Machine-learning estimates, not calculations

We ran ML-r²SCAN+rVV10 on Pbcn CaNb2O6(010) on C2/c BiVO4(010) and found that its work of separation is 1.61 J/m².